Properties predicted by machine learning for possibly hypothetical materials (not first-principles results).

Calculations on LiAcOBr₂ (P4/nmm, No. 129) with ML-r²SCAN yield an electron effective mass of 0.59 electron masses. Calculations on AcPd₂Sn (Fm3̄m, No. 225) with ML-r²SCAN yield a predicted band gap of 0.00 eV. With ML-r2SCAN+rVV10, we obtain for glassy 78.2SnO₂-14.9In₂O₃-6.9SiO₂ (mol%) (remark: a learned potential made the glass) a Young's modulus of 119 GPa. With ML-r2SCAN+rVV10 with HSE06 band edges, we obtain for the face-centered cubic Au (100)/cubic NaCl (100) interface, fit 2 (remark: this method failed a lab check) an electron barrier of 3.37 eV. Calculations on the InₓAl₁₋ₓSb (x = 0.8125)/HgₓCd₁₋ₓSe (x = 0.125) interface, coherently strained to (001)-oriented AlSb with ML-HSE06 + spin-orbit coupling (remark: this method failed a lab check) yield an electron barrier from the first layer into the second of -0.77 eV. Calculations on Co₂PaVO₈ (I4̄m2, No. 119) with ML-r2SCAN+U yield a hole mass of 2.74 m_e. Calculations on Ti₁₂SnSb₃ (Pmmm, No. 47) with ML-r²SCAN yield a bulk modulus of 118 GPa. Calculations on La2Ru2In (P4/mbm) with ML-r²SCAN yield a phonon-limited resistivity at 300 K of 127 μΩ cm. Calculations on Zr₃Ti₃Ga₈Cu₈ (Pmmm, No. 47) with ML-r²SCAN yield a formation energy of -0.42 eV per atom. With ML-r²SCAN, we obtain for NaCuGe (I4/mmm, No. 139) a plasma energy in r2SCAN of 4.72 eV. Calculations on the neutral Vac_Pt defect in ScPt₂In (P4/mmm, No. 123) (μ_Pt at the Pt-rich limit) with ML-r²SCAN yield a formation energy of 1.43 eV. With ML-r²SCAN, we obtain for O-terminated diamond (111) contacted by MnCoSi an interface energy of -2.56 J/m². Calculations on a La (001) coating on Ca-terminated orthorhombic perovskite-structured CaSnO₃ (010) with ML-r2SCAN+rVV10 with HSE06 band edges yield an electron barrier of -0.14 eV. Calculations on BaPdSc₂O₆ (P6₃/mcm, No. 193) with ML-HSE06 yield a predicted band gap of 3.80 eV. With ML-r²SCAN, we obtain for Sr₂Ga₄Ni₃Al (P4̄m2, No. 115) a plasma frequency of 4.45 eV. With ML-r2SCAN+rVV10, we obtain for glassy 71TeO₂-23.2P₂O₅-5.8La₂O₃ (mol%) (remark: a learned potential made the glass) a density of 4.74 g/cm³.